Surrogate-model predictions

Calculations on a defect pair of a Ti-for-Hf substitution and interstitial Fe (Ti_Hf–Feᵢ) in m-HfO₂ with estimated HSE06 yield an E_bind (Ti_Hf⁰ + Feᵢ⁰ -> (Ti_Hf-Feᵢ)⁰, energy released on pairing) of 0.66 eV.
With ML-estimated HSE06, we obtain for P migration by the vacancy mechanism in Al2O3 (C2/m) (θ-phase, on O's site, paired with a vacancy of O, charge +1) a migration barrier of 2.82 eV.